- Cd(0001)/MoO2(100) (tugarinovite type): ML-r²SCAN+rVV10 (remark: this method failed a lab check) work of separation (WoS) 0.81 J/m²